ML-r2SCAN+rVV10 gives Ba2IrGa [R3m] an interband ε_2 at 1.5 eV of 13.
ML-r²SCAN predicts that Au8Al2Si [No. 12] has an interband ε_2 at 1.5 eV of 33.
ML-r²SCAN gives Sn8NiCu7Ba16O48 [No. 174] an interband ε_2 at 1.5 eV of 2.4.
ML-r²SCAN predicts that GaPtIrMn [No. 47] has an interband ε_2 at 1.5 eV of 25.